Machine-learning estimates for real and hypothetical materials:

Calculations on Ti_Zr in Zr3TiO8 [I-42m, #121] with ML-HSE06 (remark: further charges may be stable) yield an ε(0/-1) − E_v of 4.07 eV.
With ML-r²SCAN+rVV10, we obtain for non-crystalline Ba–La–O (26.2 at.% Ba, 19 at.% La and 54.8 at.% O) (remark: a learned potential made the glass) a modulus of elasticity of 46.1 GPa.
With ML-r²SCAN with HSE06's shift, we obtain for non-crystalline SnGeSe (atomic ratio Sn:Ge:Se = 3:25:72) (remark: a learned potential made the glass; this method failed a lab check) an estimated E_Tauc of 1.64 eV.
With ML-HSE06, we obtain for RbVH2Cl8 [C2/c, #15] an estimated band gap of 2.07 eV.
With ML-r²SCAN and HSE06, we obtain for BaCaCr2O8 [P1] an ε_s of 9.5.
Calculations on LiMnRhF6 [Immm, #71] with ML-PBEsol+U, on the structure from r²SCAN+U yield an ε_∞ of 2.92.
With ML-r²SCAN+rVV10 with HSE06 band edges, we obtain for monolayer PtTe2 supported on Au(100) (remark: this method failed a lab check) an n-SBH of 0.79 eV.
With ML-r²SCAN, we obtain for RbRhP [P4/nmm, #129] an E_f of -0.73 eV atom⁻¹.
Calculations on the interface between Mg0.6Hf0.4O1.4 and Si with ML-r²SCAN with hybrid band edges (remark: a learned potential made the glass; this method failed a lab check) yield a CBO (barrier for electrons) of 1.61 eV.
Calculations on GeSiAg2 [Pmm2, #25] with ML-r²SCAN yield a plasma frequency ω_p of 6.38 eV.
Calculations on P-31c Ti6O(10-10) on Fm-3m BaF2(111), fit 2 with ML-r²SCAN+rVV10 with HSE06 band edges (remark: this method failed a lab check) yield an n-SBH of 1.51 eV.
With ML-r²SCAN, we obtain for BiTaO4 [Pbcn, #60] an E_f of -2.39 eV atom⁻¹.
Calculations on amorphous Zn0.8Sc0.2O1.1 on GaN with ML-r²SCAN with hybrid band edges (remark: a learned potential made the glass; this method failed a lab check) yield a CBO (barrier for electrons) of -0.19 eV.
Calculations on osmium diffusion via vacancies in V15OsB16 [P-4m2, #115] (path: the easiest) with ML-r²SCAN on a learned potential's paths yield a migration barrier of 4.19 eV.
Calculations on the (100) surface of Cs2OsO2F4 [C2/m] with ML-r²SCAN+rVV10 yield a surface energy σ of 0.25 J m⁻².
With ML-r²SCAN+rVV10, we obtain for Al6Si17H18O19 [Pmm2, #25] a hole mass of 1.61 m_e.